{"formula": "Fm-3m SrO(100) on P-42m AgIn5Se8(001)", "xc": "ML-r2SCAN+rVV10", "remark": "this method failed a lab check", "work of separation [J/m²]": 0.57}
{"formula": "SnZn2S3", "sg": "Cc", "xc": "ML-r2SCAN and r2SCAN+rVV10", "static permittivity": 14.2}
{"formula": "Zr2H3Rh", "sg": "I4/mmm", "xc": "ML-DFT (r2SCAN)", "energy of formation [eV/atom]": -0.58}
{"formula": "Li2WO4", "sg": "Pnma", "xc": "ML-DFT (r2SCAN)", "electronic permittivity": 2.95}
{"formula": "largely disordered AlLu on amorphous HfO2 with 4.5 O/nm² between them", "xc": "ML-DFT (r2SCAN)", "remark": "a learned potential made the glass; this method failed a lab check", "effective work function [eV]": 3.38}
{"formula": "I41/amd Sn(110) on P-4m2 Si3Ge(112) [diamond structure (110)]", "xc": "ML-r2SCAN+rVV10", "remark": "this method failed a lab check", "work of separation [J/m²]": 1.68}
{"formula": "Mg13Se7S6", "sg": "R-3m", "xc": "ML-DD-r2SCANH with spin-orbit coupling", "predicted band gap [eV]": 3.50}
{"formula": "B1 NaI(110)/hexagonal MoTe2(0001) heterojunction", "xc": "ML-r2SCAN+rVV10 with HSE06 band edges", "valence offset (film less substrate) [eV]": -1.07}
{"formula": "MgPd2CuGa2(11-20)", "sg": "P-3m1", "xc": "ML-DFT (LDA)", "surface energy [J/m2]": 1.28}
{"formula": "MnCu7", "sg": "Fm-3m", "xc": "ML-r2SCAN, quasi-harmonic to first order", "mean linear thermal expansion at 300 K by r2SCAN [10⁻⁶/K]": 15.3}
{"formula": "trigonal ZrS2(0001)/orthorhombic Sb2S3(100) heterojunction", "xc": "ML-r2SCAN+rVV10 with HSE06 band edges", "valence offset (film less substrate) [eV]": -1.00}
{"formula": "La7W7O30", "sg": "R-3", "case": "at 300 K", "xc": "ML-r2SCAN+U", "isotopically pure lattice thermal conductivity [W/(m K)]": 2.51}
{"formula": "rhombohedral CdCN2(11-20)/rhombohedral BaGeF6(11-20) heterojunction", "xc": "ML-r2SCAN+rVV10 with HSE06 band edges", "valence offset (film less substrate) [eV]": 5.01}
{"formula": "CuAsBi4", "sg": "C2/m", "xc": "ML-r2SCAN+rVV10", "bulk modulus [GPa]": 46.5}
{"formula": "ZnInNS", "sg": "Pmn21", "case": "neutral Zn vacancy, Zn-rich", "xc": "ML-DFT (r2SCAN)", "defect formation energy [eV]": 4.15}
{"formula": "a-(SnO2)0.725(GeO2)0.238(Ga2O3)0.036", "xc": "ML-r2SCAN+rVV10", "remark": "a learned potential made the glass", "formation energy [eV/atom]": -1.72}